Estimates, from a fitted model

For each compound: ML-estimated surface electron affinity [electron volts]; ML-estimated band gap [eV]; ML-estimated bulk modulus [GPa]; ML-estimated formation enthalpy [eV per atom]
Zn6Sb8Sn3 is 4.30, 0.42, 52, -0.09
SHg2 is 3.86, 1.46, 23.2, -0.14
SnCu3Cs2 is 1.96, 1.39, 19.8, -0.05
Y3K2Cl11 is 1.91, 6.36, 18.6, -2.6
Zn5BaAs4 is 3.25, 0.40, 56, -0.51
TlTi3Ca12N13 is 1.03, 2.16, 93, -1.2
arsenic trifluoride is 2.47, 6.23, 9.1, -2.2
Sr2TeO5 is 2.44, 4.03, 112, -2.5